ML estimates for real and hypothetical materials.

formula & space group & theory & result \\
\hline
(110)-oriented Nb6 Sc1 Si2 surface & I4/mmm, no. 139 & ML-r²SCAN & hydrogen adsorption energy calculated with the r²SCAN functional -1.20 eV \\
Ca2 Mg1 Ni4 Pt3 & P3, no. 143 & ML-r²SCAN & ΔE$_f$ -0.45 eV/atom \\